Please note that all values here are machine-learned estimates of the indicated method's results, not actual calculations or measurements. Some random noise has been added.

Question: For the Gd/Si(001) heterointerface hosting Ga on the Si sublattice (remark: an idealized interface), what is the segregation energy per atom (most stable interface position minus a position inside the semiconductor) in surrogate r2SCAN? Answer: -1.3 eV.
The surrogate r2SCAN value of the segregation energy (final minus initial energy as the dopant leaves the semiconductor interior for the best interface site) for the amorphous Ho2Si2O7/Si(001) interface with a substitutional As atom (remark: an idealized interface; a learned potential made the glass) is -0.3 eV.
Our surrogate r2SCAN estimate of the interfacial segregation energy for an interface between Sr5Ge3 (relaxed from COD 8101451) and SiGe(001) containing P on the Si sublattice (remark: an idealized interface) is -0.85 eV.
The interfacial segregation energy obtained with surrogate r2SCAN for the Mo/SiGe(110) interface with Al substituting for Si (remark: an idealized interface) is -0.8 eV.
Estimated interfacial segregation energy for substitutional As on the Si site at the interface of Yb on Si(001) (remark: an idealized interface) (surrogate r2SCAN): -1.58 eV.
Based on surrogate r2SCAN, the interface segregation energy (lowest-energy interface site minus semiconductor bulk site) for an interface between YGe (CrB type) and Ge(001) containing an interstitial Co atom (remark: an idealized interface) is estimated at about -1.6 eV.
If you need the interfacial segregation energy for Zn substituting for Ge at the plane of contact between C49-TiSi2 and Ge(111) (remark: an idealized interface), surrogate r2SCAN gives -0.63 eV.
We consider the Ta_i defect placed at the IrGe-on-Ge(110) interface (remark: an idealized interface), for which the surrogate r2SCAN dopant segregation energy (positive if the dopant prefers the semiconductor interior to every interface site) is about -3.41 eV.
As for an interstitial Ru atom at the SiGe(001) face beneath a layer of Ru2Si (remark: an idealized interface), the dopant segregation energy with surrogate r2SCAN comes out at -2.1 eV.
Checked the surrogate r2SCAN interfacial segregation energy for the Ta_i defect at the boundary between Si(001) and a film of ZrGe2 (remark: an idealized interface) and got -1.7 eV.
We report the surrogate r2SCAN segregation energy (minimum dopant energy over interface sites minus its energy within the semiconductor) for B on a host lattice site in the interfacial region of In/Si(110) (remark: an idealized interface) as -0.2 eV.
The best-site segregation energy that surrogate r2SCAN assigns to a single Sn atom replacing Ge at the Ge(110) face beneath a layer of Pt (fcc) (remark: an idealized interface) is -0.5 eV.
In the case of the Co interstitial at the buried interface of Hf-covered Si(001) (remark: an idealized interface), the interface segregation energy (lowest-energy interface site minus semiconductor bulk site) from surrogate r2SCAN is -3.2 eV.
The surrogate r2SCAN value of the dopant segregation energy (positive if the dopant prefers the semiconductor interior to every interface site) for the Cl_i defect placed at the K-on-Si(111) interface (remark: an idealized interface) is -7.7 eV.
Here the segregation energy per atom (most stable interface position minus a position inside the semiconductor) for an extra Fe atom between lattice sites at the junction of V2C and Si(001) (remark: an idealized interface) is given by surrogate r2SCAN as about -2.4 eV.
Result for Ga at a site normally held by Si at the interface that Si(001) forms with amorphous Al2Hf2O7 (remark: an idealized interface; a learned potential made the glass), surrogate r2SCAN level, dopant segregation energy (positive if the dopant prefers the semiconductor interior to every interface site): about 0.1 eV.
Next is the Cr_i defect at the interface that Si(110) forms with La2Ni3 (remark: an idealized interface), where surrogate r2SCAN puts the dopant segregation energy (best interface site relative to the semiconductor interior, negative if the interface is preferred) at -1.4 eV.
The surrogate r2SCAN functional places the segregation energy for an extra Hf atom between lattice sites at the YB2 (relaxed from COD 1510853)/Si(111) interface (remark: an idealized interface) at -1.5 eV.
